Ag5Ga [P4/m] by ML-DFT-r2SCAN => ħω_p 7.66 eV
Nb3N2 [P6_3/mcm] by ML-DFT-r2SCAN => ħω_p 3.83 eV